Formula & Space group & Case & Functional & Remark & Result \\
\hline
Ge$_{4}$N(111) & Pm$\bar{3}$m, #221 & - & ML-r2SCAN meta-GGA & - & E$_{surf}$ 0.31 J/m² \\
La$_{6}$IrO$_{12}$ & Cmmm, #65 & at T = 300 K & ML-r2SCAN meta-GGA & - & lattice thermal conductivity without isotope scattering 3.8 W/m·K \\
MgAl$_{4}$SiP$_{6}$ & I2$_{1}$2$_{1}$2$_{1}$, #24 & - & ML-HSE06 hybrid DFT & - & high-frequency dielectric constant 7.36 \\
Be2Zr3 & Ccce & (100) surface & ML-r2SCAN meta-GGA & - & S adsorption energy (r2SCAN) -3.88 eV \\
BiOBr monolayer contacted by CuZn (110) & - & - & ML-r2SCAN+rVV10 & - & unrelaxed interfacial cleavage energy 0.31 J/m² \\
GaCuPRh & Pmmn, #59 & - & ML-r2SCAN meta-GGA & - & Drude plasma frequency 4.17 eV \\
BiScO$_{3}$/LaAl$_{x}$Y$_{1-x}$O$_{3}$ (x = 0.25) heterostructure, (001) orientation, at the in-plane lattice constant of SrTiO$_{3}$ & - & - & an ML model of a dielectric-dependent hybrid + SOC & this method failed a lab check & E$_{c}$(LaAl$_{0.25}$Y$_{0.75}$O$_{3}$) - E$_{c}$(BiScO$_{3}$) 2.29 eV \\
Zn0.5625Mg0.4375Se0.9375Te0.0625/In0.25Al0.5625Ga0.1875As on InP(001) & - & - & ML-HSE06 + SOC & this method failed a lab check & E$_{c}$(In$_{0.25}$Al$_{0.5625}$Ga$_{0.1875}$As) - E$_{c}$(Zn$_{0.5625}$Mg$_{0.4375}$Se$_{0.9375}$Te$_{0.0625}$) -0.05 eV \\